Compound, Space group, Functional, Remark, Minimum direct energy gap less the fundamental gap with the dielectric-dependent hybrid DD-r²SCANH [eV]
P2 Ra3 S7, "P6_3, #173", ML-DD-r2SCANH with spin-orbit coupling, -, 0.020
Ca2 Te4 Ti1, "Fd-3m, #227", ML-DD-r2SCANH, -, 0.016
Hf1 Li3 Na1 Te4, "P-43m, #215", ML-DD-r2SCANH with spin-orbit coupling, -, 0.160
Ag1 Cl12 Cu2 Re2 Ti1, "Pnma, #62", ML-DD-r2SCANH with spin-orbit coupling, -, 0.015
F4 Si1 Tb1, "Cm, #8", ML-DD-r2SCANH, 4f levels left out, 0.185
Na1 P1 Sr1, "P6_3/mmc, #194", ML-DD-r2SCANH with spin-orbit coupling, -, 0.000
La1 N11 Sn6 Y2, "P4bm, #100", ML-DD-r2SCANH with spin-orbit coupling, -, 0.009
Ca2 O4 Si1, "I-42d, #122", ML-DD-r2SCANH, -, 0.054
Sc2HfO5, Pnma, ML-DD-r2SCANH, -, 0.017
Tl3Mn2PaSe6, Aea2, ML-DD-r2SCANH with spin-orbit coupling, -, 0.095
Ag1 Se2 Y1, "R-3m, #166", ML-DD-r2SCANH with spin-orbit coupling, -, 0.760
K5As5Br8Cl12, P2/c, ML-DD-r2SCANH with spin-orbit coupling, -, 0.030
BaCaAlCl7, P1, ML-DD-r2SCANH with spin-orbit coupling, -, 0.023
Al6 Mg3 P4 Se8 Si1, "P2, #3", ML-DD-r2SCANH with spin-orbit coupling, -, 0.003
Ba3 O9 Sb2 Sr1, "P6_3/m, #176", ML-DD-r2SCANH with spin-orbit coupling, -, 0.070
Cs2ZnSiTe4, I-42m, ML-DD-r2SCANH with spin-orbit coupling, -, 0.318
LiNiAlF6, P321, ML-DD-r2SCANH, -, 0.021
Co3 K2 Se4, "Fmmm, #69", ML-DD-r2SCANH with spin-orbit coupling, -, 0.116
Al2 La1 Lu2 O13 Ti2 Y1, "Fm-3m, #225", ML-DD-r2SCANH with spin-orbit coupling, -, 0.006
Cu2 La2 Ni1 O6 Zr1, "Imm2, #44", ML-DD-r2SCANH with spin-orbit coupling, -, 0.152
As1 Cd2 Li3 O6, "Fddd, #70", ML-DD-r2SCANH with spin-orbit coupling, -, 0.156
Bi1 O2 Rb1, "C2/c, #15", ML-DD-r2SCANH with spin-orbit coupling, -, 0.035
Sr3Ge29Te8S21, I-4m2, ML-DD-r2SCANH with spin-orbit coupling, -, 0.049
Be2 Cd4 La2 Ra1 Te10, "P-31m, #162", ML-DD-r2SCANH with spin-orbit coupling, -, 0.080
Br1 I3 S4 Sc4, "C2, #5", ML-DD-r2SCANH with spin-orbit coupling, -, 0.117
C6 In2 Mg1 Si4, "P-3m1, #164", ML-DD-r2SCANH, -, 0.726
Bi2 Cu2 Mo1 Nb4 O18, "R3m, #160", ML-DD-r2SCANH with spin-orbit coupling, -, 0.051
ZrGe2O6, P42/mnm, ML-DD-r2SCANH with spin-orbit coupling, -, 0.003
KCoTiS3, P4322, ML-DD-r2SCANH with spin-orbit coupling, -, 0.035
As1 Ga6 P5, "C2, #5", ML-DD-r2SCANH with spin-orbit coupling, -, 0.060
Cs2 Hg1 Sn1 Te4, "C2/c, #15", ML-DD-r2SCANH with spin-orbit coupling, -, 0.010
SrZrV2O8, I-4m2, ML-DD-r2SCANH with spin-orbit coupling, -, 0.012